All values below are estimates from a machine-learned model of what the named method would give, not calculations or measurements. Some random noise has been added.

The separation energy per unit area (after relaxation, impurity kept on the side that minimizes the energy) that surrogate r2SCAN+rVV10 assigns to Ni(111) on KTaO3(110) (cubic perovskite structure) with 1.2e15 O atoms per square centimetre where the two meet (remark: this method failed a lab check: a work of adhesion's change between two substrates) is 0.8 J/m2.
Based on surrogate r2SCAN, the segregation energy per atom (most stable interface position minus a position inside the semiconductor) for interstitial F at the boundary between Si(111) and a film of WP2 (relaxed from COD 1537273) (remark: an idealized interface) is estimated at -1.8 eV.
Here the bulk-to-interface segregation energy for C on the Ge sublattice at the interface of LaGa2 on Ge(001) (remark: an idealized interface) is given by surrogate r2SCAN as -0.4 eV.
The surrogate HSE06 data give the binding energy for germanium containing the Cr_Ge substitutional defect and S at a site normally held by Ge as nearest neighbours (remark: all defects neutral) as 2.05 eV.
Our surrogate r2SCAN estimate of the interfacial dopant segregation energy for one N atom in place of a host Si atom at the plane of contact between HfRh3 (relaxed from COD 1537856) and Si(110) (remark: an idealized interface) is about -3.0 eV.
In this work, the pairing energy (isolated neutral defects minus neutral pair, positive if bound) for a pair of adjacent defects in In2O3 (Ia-3) comprising an extra S atom between lattice sites and one Re atom in place of a host In atom at the surrogate HSE06 level is about 1.4 eV.
In surrogate HSE06, the binding energy (separated minus paired, all defects neutral) associated with one Co atom in an interstitial position in the first coordination shell of substitutional As on the Se site in bulk 2H-WSe2 is 1.5 eV.
The surrogate r2SCAN prediction for the interface segregation energy (lowest-energy interface site minus semiconductor bulk site) of a single Nb interstitial in the interfacial region of Sc3Si5 (AlB2 type with ordered vacancies)/Si(001) (remark: an idealized interface) is -1.60 eV.
The predicted binding energy (separated minus paired, all defects neutral) for a single Nb atom replacing Si immediately neighbouring the Co_i defect in Si2N2O (Cmc21), using surrogate HSE06, is 2.00 eV.
